Estimates for ideal, clean interfaces

Mo2N(001) with a Ti4O5(001) overlayer by estimated r2SCAN+rVV10 => work of separation per unit area 3.53 J m-2